Rough figures, taken from calculations and perturbed at random

Compound & Space group & Case & Functional & Remark & Result \\
\hline
4H-SiC & - & missing Si atom & approximate hybrid DFT (HSE06) & v_Si can rearrange into a lower defect & (-2/-3) charge transition level above the VBM 2.85 eV \\
monoclinic HfO$_2$ & P2$_1$/c & interstitial Sn (Sn$_{i}$) diffusion, charge state 0 & approximate hybrid DFT (HSE06) & - & barrier to migration in the [1 0 1] direction 1.86 eV \\
wurtzite AlN & - & pair made of Ca replacing Al and Si replacing Al & approximate hybrid DFT (HSE06) & at or just beyond a band edge in HSE06 & (0/-2) charge transition level below the CBM -0.43 eV \\